Within an ML model of the study of a defect (r²SCAN, against HSE06's band edges), P in an interstitial position in BiTaO₄ (space group P1̄) (remark: further charges may be stable) is found to have a defect formation energy at mid-gap under the most favorable growth conditions of 2.14 eV.
Rb₂LiFeS₃ (space group P2₁/c) (T = 300 K) was studied in ML-DFT-r2SCAN, where its k_L (no isotope scattering) equals 0.79 W/m·K.
RbCeF4 (space group Pnma) (at 300 K) was studied in ML-r²SCAN+U, where its k_L (no isotope scattering) equals 1.79 W/m·K.
amorphous Sn0.9Zn0.1O1.63N0.18 on monolayer MoTe2 was studied in ML-r²SCAN with hybrid band edges (remark: a learned potential made the glass; this method failed a lab check), where its conduction band offset (barrier for electrons) equals -1.36 eV.
Within ML-DFT-r2SCAN, Cs₂RbSc₃O₆ (space group P4₂/nmc) is found to have an optical dielectric constant calculated with r2SCAN of 3.42.
Zn₃GaN₃ (space group Pmn2₁) was studied in ML-DFT-HSE06, where its ΔH_f equals -0.09 eV/atom.
Ta₄AlSn (space group P4/mmm) was studied in ML-DFT-r2SCAN, where its plasma energy equals 3.99 eV.
Sᵢ migration in ZnGa₂S₄ (space group I4̄) (path: the easiest) was studied in ML-r²SCAN+rVV10 on a learned potential's paths, where its barrier height for migration equals 0.59 eV.
Ca3PbS4 (space group R-3m) (temperature: 300) was studied in ML-DFT-r2SCAN, where its average lattice thermal conductivity κ_L at room temperature without isotope scattering (Boltzmann transport equation, r2SCAN) equals 2.83 W/m·K.
A (100) slab of C₅NCl₅ (space group Pc) was studied in ML-r²SCAN+rVV10, where its surface energy σ equals 0.11 J m⁻².
Within ML-r²SCAN+rVV10, Ba₃Ni₂Cu₂CdSb₄ (space group Pm) is found to have a predicted band gap E_g of 0.00 eV.
Y2HfZrSeS2 (space group P63/mmc) was studied in ML-r²SCAN+rVV10, where its bulk modulus K equals 113 GPa.
a KNbO₃/BaSn₀.₅Ge₀.₅O₃ heterostructure, pseudomorphic on KNb₀.₅Sb₀.₅O₃(001) was studied in an ML model of a dielectric-dependent hybrid+SOC (remark: this method failed a lab check), where its band offset VBM(KNbO₃) − VBM(BaSn₀.₅Ge₀.₅O₃) equals 0.11 eV.
Within ML-DFT-r2SCAN, RbBi₃O₄Br₂ (space group Amm2) is found to have an electron effective mass m* of 0.50 mₑ.
A (102̄) slab of Sc₆Ag₃Cd (space group P2₁/m) was studied in ML-DFT-r2SCAN, where its E_vac − E_F equals 3.52 eV.
Within ML-DFT-r2SCAN, the (103) surface of NaYF4 (space group I41/a) is found to have an ionization potential (IP) of 8.65 eV.
Within ML-r²SCAN with HSE06's shift, melt-quenched amorphous 68.8P₂O₅–21.4ZrO₂–9.8Ta₂O₅ (mol%) (remark: a learned potential made the glass; this method failed a lab check) is found to have a predicted Tauc gap of 5.41 eV.
Al with P in solid solution (400 K) was studied in ML-DFT-r2SCAN, where its free energy of grain boundary segregation equals -0.63 eV.
A (101) slab of Ba₃Sn₂Ge₄ (space group C2/m) was studied in ML-RPBE, where its ΔE_H (RPBE) equals -0.16 eV.
Within ML-DFT-r2SCAN, a (100) slab of LaPtInO₅ (space group Pbam) is found to have an ionization potential (IP) of 4.57 eV.
BaHf₂In₇Co₂Ni₄ (space group I4̄2m) was studied in ML-DFT-r2SCAN, where its bulk modulus K equals 90 GPa.
Within ML-DFT-r2SCAN, Ag/Mg site exchange in Y₇MgZrScAg₅ (space group Pmmm) (charge: 0) is found to have an E_f (close antisite pair) of -0.11 eV.
a β-Al₀.₅Ga₁.₅O₃/β-In₀.₅Ga₁.₅O₃ heterostructure, pseudomorphic on β-AlGaO₃(001) was studied in an ML model of a dielectric-dependent hybrid+SOC (remark: this method failed a lab check), where its band offset CBM(β-In₀.₅Ga₁.₅O₃) − CBM(β-Al₀.₅Ga₁.₅O₃) equals -0.88 eV.
Within ML-r²SCAN+rVV10, a (201) slab of Tl₂N₂O₄ (space group Pbam) is found to have a surface energy σ of 0.30 J m⁻².